| compound | symmetry | functional | universal elastic anisotropy index |
|---|---|---|---|
| Ba2CaTe3 | P-3m1 | ML-r²SCAN+rVV10 | 1.34 |
| YPO | Cmcm | ML-r2SCAN meta-GGA | 1.00 |
| Se4Sn5Te | I4 | ML-r²SCAN+rVV10 | 3.5 |
| N2Ni2SbSrTa4 | Pmm2 | ML-r2SCAN meta-GGA | 1.00 |
| B9H9NO2S | P63 | ML-r²SCAN+rVV10 | 1.54 |
| Mg2Ga2Te3S2 | P-3m1 | ML-r²SCAN+rVV10 | 1.37 |
| Sr2Ti7O16 | R-3 | ML-r2SCAN meta-GGA | 1.00 |
| CrVZr | Imma | ML-r2SCAN meta-GGA | 0.93 |